Estimates from a network trained on simulations for materials that may not exist (not first-principles results)

ML-r²SCAN gives crystalline Ta3NbC4 on amorphous HfO2 with 2 O/nm² between them (remark: a learned potential made the glass; this method failed a lab check) an effective workfunction Φ_eff of 4.65 eV.
ML-r²SCAN predicts that largely disordered Al3Ir on amorphous SiO2 (remark: a learned potential made the glass; this method failed a lab check) has an effective workfunction Φ_eff of 3.83 eV.
ML-r²SCAN gives the crystalline Zr3W–amorphous hafnium oxide interface (remark: a learned potential made the glass; this method failed a lab check) an effective workfunction Φ_eff of 3.56 eV.
ML-r²SCAN gives the BiIn–amorphous alumina interface (remark: a learned potential made the glass; this method failed a lab check) an effective workfunction Φ_eff of 4.14 eV.
ML-r²SCAN predicts that the Sc3Y–amorphous zirconia interface (remark: a learned potential made the glass; this method failed a lab check) has an effective workfunction Φ_eff of 3.58 eV.
ML-r²SCAN predicts that the TiV–amorphous alumina interface, with 7 O/nm² at the interface (remark: a learned potential made the glass; this method failed a lab check) has an effective workfunction Φ_eff of 3.68 eV.
ML-r²SCAN gives the largely disordered Zr3Hf–amorphous alumina interface, with 7 O/nm² at the interface (remark: a learned potential made the glass; this method failed a lab check) an effective workfunction Φ_eff of 3.41 eV.
ML-r²SCAN gives the ScV–amorphous alumina interface (remark: a learned potential made the glass; this method failed a lab check) an effective workfunction Φ_eff of 3.39 eV.